At the ML-r²SCAN level, glassy Al0.65Ba0.35O1.325 (remark: a learned potential made the glass) shows a low-frequency dielectric constant of 10.8. According to ML-r²SCAN, glassy As46Se36Te18 (remark: a learned potential made the glass) has a low-frequency dielectric constant of 14.9. According to ML-r²SCAN, glassy Zr0.68Hf0.17Al0.15O1.925 (remark: a learned potential made the glass) has a low-frequency dielectric constant of 21.1. According to ML-r²SCAN, glassy Al0.7In0.13Nb0.1Zr0.07O1.635 (remark: a learned potential made the glass) has a low-frequency dielectric constant of 12.0. According to ML-r²SCAN, glassy La0.63Si0.37OxNy (N/(N+O) = 0.2) (remark: a learned potential made the glass) has a low-frequency dielectric constant of 19.5. At the ML-r²SCAN level, glassy Si0.58C0.34H0.08 (density 2.418 g/cm³) (remark: a learned potential made the glass) shows a low-frequency dielectric constant of 13.8. According to ML-r²SCAN, amorphous Zn86Ga14 oxide (remark: a learned potential made the glass) has a low-frequency dielectric constant of 12.0. According to ML-r²SCAN, amorphous Sn51Zn20Ge19Si10 oxide (remark: a learned potential made the glass) has a low-frequency dielectric constant of 12.2. At the ML-r²SCAN level, amorphous Al54Si30Ir16 oxynitride with 50% N (remark: a learned potential made the glass) shows a low-frequency dielectric constant of 10.3. At the ML-r²SCAN level, glassy Te0.72Hf0.28O2 (remark: a learned potential made the glass) shows a low-frequency dielectric constant of 17.8. According to ML-r²SCAN, glassy Al0.89Ge0.11O1.555 (remark: a learned potential made the glass) has a low-frequency dielectric constant of 8.8. At the ML-r²SCAN level, amorphous As21Ge23Se56 (remark: a learned potential made the glass) shows a low-frequency dielectric constant of 10.3. At the ML-r²SCAN level, amorphous K oxynitride with 55% N (remark: a learned potential made the glass) shows a low-frequency dielectric constant of 12.5. According to ML-r²SCAN, amorphous Si56Al44 oxide (remark: a learned potential made the glass) has a low-frequency dielectric constant of 5.28. According to ML-r²SCAN, glassy Si0.8B0.2OxNy (N/(N+O) = 0.22) (remark: a learned potential made the glass) has a low-frequency dielectric constant of 4.42. According to ML-r²SCAN, glassy Zr0.55Ta0.28La0.17O2.055 (remark: a learned potential made the glass) has a low-frequency dielectric constant of 22.8. According to ML-r²SCAN, glassy Hf0.39Y0.36Zr0.25O1.82 (remark: a learned potential made the glass) has a low-frequency dielectric constant of 20.6. According to ML-r²SCAN, glassy Ge25In14Se61 (remark: a learned potential made the glass) has a low-frequency dielectric constant of 13.5. At the ML-r²SCAN level, amorphous In71Ga24Zn5 oxide (remark: a learned potential made the glass) shows a low-frequency dielectric constant of 15.1. According to ML-r²SCAN, amorphous Si83Zr12Al5 oxide (remark: a learned potential made the glass) has a low-frequency dielectric constant of 4.78. At the ML-r²SCAN level, amorphous Si46Zn45Ti9 oxide (remark: a learned potential made the glass) shows a low-frequency dielectric constant of 8.2. At the ML-r²SCAN level, glassy La0.77Ta0.23O1.73 (remark: a learned potential made the glass) shows a low-frequency dielectric constant of 24.5. At the ML-r²SCAN level, amorphous Ta68Bi19Zn7Al6 oxide (remark: a learned potential made the glass) shows a low-frequency dielectric constant of 20.0. At the ML-r²SCAN level, glassy Zr0.73Hf0.17Si0.1O2 (remark: a learned potential made the glass) shows a low-frequency dielectric constant of 20.8.